Learned estimates of DFT results for possibly hypothetical materials (not simulated directly)

Ag2Hg2O3 (silver mercury oxide) [I41/amd], Ag/Hg site exchange, charge: 0 | ML-DFT-r2SCAN | energy to exchange two nearby atoms: 0.76 eV
ZnNiCuIr intermetallic [Pmmm], Ni/Cu site exchange, charge: 0 | ML-DFT-r2SCAN | energy to exchange two nearby atoms: -0.07 eV